Estimates, from a fitted model

Columns: ML-estimated band gap [electron volts]; ML-estimated bulk modulus K [GPa]
Al0.62Y0.38N: 4.04, 153
FeP₁.₆S₀.₄: 0.21, 152
ordered Zn₀.₅Hg₀.₅S: 1.71, 65
NaAs₀.₉₂P₀.₀₈Se₂: 1.85, 20.7
PFe(BiO3)2: 2.08, 77
Rb₀.₆Cs₀.₄LuS₂O₈: 7.50, 36.4
NdGa₀.₀₁In₀.₉₉S₃: 1.65, 76
Y(AgS)3: 1.80, 62
Pr₄NiSb₂Se₁₀ [Pbcm, #57]: 0.79, 60
MnC2(ON)2: 4.59, 47.5
Cs₂Sm₁.₉₈Eu₀.₀₂Ti₃O₁₀: 3.43, 99
Lu₅GaS₇.₂O₁.₈: 2.85, 95
Yb₀.₉₅Y₀.₀₅Zn₂InO₅: 3.23, 144
Ca₃AsSe₄Br: 2.20, 35.2
Li15Ga3Mo2S20W2: 1.89, 42.9
Os₂Ca₃SO₁₀: 1.15, 106